Machine-learning estimates, not calculations

SrTiO<sub>3</sub>(110) on top of Rb<sub>2</sub>S(110)
functional: ML-estimated r2SCAN+rVV10
work of interfacial separation: 0.8 J/m²

P-3m1 Hf2N2S(01-11) on R-3m NaN3(01-12)
functional: ML-estimated r2SCAN+rVV10
work of interfacial separation: 0.7 J/m²

Bi(0001) on top of Na<sub>2</sub>PtO<sub>2</sub>(001)
functional: ML-estimated r2SCAN+rVV10
remark: this method failed a lab check: work of separation
work of interfacial separation: 0.3 J/m²

Zr<sub>5</sub>Te<sub>4</sub>(110) on top of NbAs(001)
functional: ML-estimated r2SCAN+rVV10
work of interfacial separation: 2.3 J/m²

Fd-3m MgCu2(110) on C2/c Cu6Sn5(100)
functional: ML-estimated r2SCAN+rVV10
work of interfacial separation: 2.5 J/m²

hexagonal La(0001) on top of RbTmO<sub>2</sub>(10-14)
functional: ML-estimated r2SCAN+rVV10
remark: this method failed a lab check: work of separation
work of interfacial separation: 1.3 J/m²

Y<sub>2</sub>C<sub>3</sub>(110) on top of Ni(110)
functional: ML-estimated r2SCAN+rVV10
work of interfacial separation: 3.5 J/m²

Cr<sub>5</sub>B<sub>3</sub>(001) on top of Cu<sub>3</sub>Au(100)
functional: ML-estimated r2SCAN+rVV10
work of interfacial separation: 4.6 J/m²